A fitted model's guesses for materials that may not exist (not calculations):

CaCuScSe3 (P21/m) / ML-r2SCAN / mean electron mass 0.5 electron masses
RbZrTiMnF11 (Cmcm, no. 63) / ML-r2SCAN+U and HSE06 / electronic permittivity 2.2
Ca2Au4Zn3In (P-4m2, no. 115) / ML-r2SCAN / bulk modulus 78 GPa
Mg3As2 (Ia-3), interstitial H / an ML model of the study of a defect (r2SCAN, against HSE06's band edges) (remark: further charges may be stable) / defect's formation energy in mid-gap, under the growth that favours it 1.6 eV
WMnNi14 (P-1, no. 2) / ML-r2SCAN / resistivity at 300 K 27 μΩ cm
La2AlO4 (P2_1/c, no. 14), (010)-oriented surface / ML-RPBE / adsorption energy of Cl by RPBE -2.6 eV
CoAl(110) on YAlO3(010) (orthorhombic perovskite structure) / ML-r2SCAN+rVV10 (remark: this method failed a lab check) / work of separation 2.2 J/m²
Zr11VTe27 (C2/m, no. 12) / ML-r2SCAN+rVV10 / plasma frequency 1.3 eV
cubic FeRh (100) on cubic ScAuSn (110) / ML-r2SCAN+rVV10 with HSE06 band edges (remark: this method failed a lab check) / electron barrier 0.3 eV
YMgAgGa (F-43m, no. 216) / ML-r2SCAN / plasma frequency 5.4 eV
CaF2 (Pnma), Na on Ca's site / ML-HSE06 (remark: further charges may be stable) / transition level above valence band (0/-1) 1.2 eV
amorphous Ge12As21Si10Se57 / ML-HSE06 (remark: a learned potential made the glass) / estimated gap without tail states 2.3 eV